Calculated results with some random noise added

{"compound": "zinc-blende GaAs", "system": "single O atom replacing As in the first coordination shell of B occupying one Ga site", "method": "approximate HSE06", "remark": "B_Ga–O_As(-3) has rearranged away from the named sites", "-1/-3 charge-state transition energy above the VBM [eV]": 1.34}
{"compound": "4H-SiC", "space_group": "P63mc", "system": "Mg on Si's site next to vanadium (V, which isn't a vacancy) on Si's site", "method": "approximate HSE06 hybrid DFT", "(-2/-1) thermodynamic transition level above the valence band edge [eV]": 1.73}